Machine-learning estimates, not calculations

Fm-3m Co2MnAl(111) on P-6m2 TaN(10-10) by surrogate r2SCAN+rVV10 => work of separation 3.4 J/m²
IrGe₄ (0001) on a CrSb (101̄0) substrate by surrogate r2SCAN+rVV10 => work of separation 1.8 J/m²
Pd (111) coating on Sr-terminated SrSnO₃ (010) by surrogate r2SCAN+rVV10 (remark: this method failed a lab check: a work of adhesion's change between two substrates) => work of separation 1 J/m²
RbBr (110) on a SiC₂N₄ (100) substrate by surrogate r2SCAN+rVV10 => work of separation 0.4 J/m²
ZnGeP₂ (101) on a Sr₂B₂O₅ (100) substrate by surrogate r2SCAN+rVV10 => work of separation 0.8 J/m²
Pm-3m HfRu(100) on Pbca ZnSb(010) by surrogate r2SCAN+rVV10 (remark: this method failed a lab check: work of separation) => work of separation 3 J/m²
TbN (100) on a CaS (100) substrate by surrogate r2SCAN+rVV10 => work of separation 0.6 J/m²
ZrB₂ (112̄0) on a Ca₄Bi₂O (001) substrate by surrogate r2SCAN+rVV10 (remark: this method failed a lab check: work of separation) => work of separation 1.3 J/m²